All values below are estimates from a machine-learned model of what the named method would give, not calculations or measurements. Some random noise has been added.

With the surrogate r2SCAN functional, the segregation energy (final minus initial energy as the dopant leaves the semiconductor interior for the best interface site) for substitutional P at the junction of vanadium digermanide and SiGe(110) (remark: an idealized interface) works out to -1.31 eV.
Turning to Te on a host lattice site at the plane of contact between Hf5Ge3 (Mn5Si3 type) and silicon(110) (remark: an idealized interface), the surrogate r2SCAN best-site segregation energy amounts to about -2.2 eV.
Next is Si on O's site next to interstitial W in monoclinic HfO2 (P21/c), where surrogate HSE06 puts the association energy (energy cost of separating the pair) for neutral defects at about 2.8 eV.
In surrogate HSE06, the binding energy (positive if they attract) (between neutral defects) associated with interstitial Hf next to interstitial Pd in wurtzite AlN (P63mc) is about 2.59 eV.
Method: surrogate r2SCAN; property: segregation energy (negative when the best interface site is more stable than a site inside the semiconductor); structure: a substitutional Sn atom at the interface of Ni2In3 (relaxed from COD 1538148) on silicon(100) (remark: an idealized interface); value: about -0.7 eV.
Density functional theory with surrogate HSE06 puts the binding energy (positive if they attract) (between neutral defects) for the N-N pair (N_i–N_O) in rutile (TiO2) at 2.72 eV.
For a single Sc interstitial at the rhenium/silicon(110) interface (remark: an idealized interface), the segregation energy (final minus initial energy as the dopant leaves the semiconductor interior for the best interface site) expected from surrogate r2SCAN is -2.40 eV.
The table lists the surrogate r2SCAN segregation energy (energy change on moving the dopant from inside the semiconductor to its most stable interface site) for the W interstitial in the interfacial region of cobalt disilicide/silicon(111) (remark: an idealized interface) as about -3.08 eV.
For a complex of chlorine replacing arsenic and aluminum in an interstitial position (Cl_As–Al_i) in cubic boron arsenide, the surrogate HSE06 binding energy of the complex (positive means attraction) for neutral pair from neutral constituents is 1.8 eV.
The surrogate r2SCAN data give the relaxed adhesion energy (work per area to split the interface, minimized over which surface keeps the impurity) for silver(111) deposited over O at 5.3 atoms per nm² on rhenium diboride (11-20) (remark: not checked against measurements) as 1.1 J/m2.
Question: For a single Al2P2V defect in diamond-cubic Ge (Fd-3m), what is the overall cluster binding energy (all species neutral, positive when more stable than the fully separated parts) in surrogate HSE06? Answer: about 3.61 eV.
With exchange and correlation described by surrogate HSE06, the association energy (neutral defects, energy cost of separating the pair) for a Nb interstitial neighboring a Ca-on-Si substitution in alpha-quartz silicon dioxide is 10.88 eV.
The surrogate r2SCAN dopant segregation energy (positive if the dopant prefers the semiconductor interior to every interface site) for the Zr_i defect at the interface between PdSn and silicon(111) (remark: an idealized interface) is -3.40 eV.
If surrogate r2SCAN+rVV10 is used for the interface between lead(001) and nickel monosilicide (111) containing O impurities at 9.7e14 cm⁻² (remark: this method has passed no lab check, and failed one on pairs that react), the resulting work of separation after relaxation is about 0.6 J/m2.
